Values estimated by a neural network for known or invented materials (not calculations).

ML-r²SCAN run on ZrIn2Al (I4/mmm) finished: C66 = 100 GPa
ML-r²SCAN run on KAl3O3(OH)4 (C2/c) finished: C66 = 37 GPa
ML-r²SCAN run on ZnBiO(PO4) (P-1) finished: C66 = 32 GPa
ML-r2SCAN+rVV10 run on CaGaInTe2Se2 (P1) finished: C66 = 13 GPa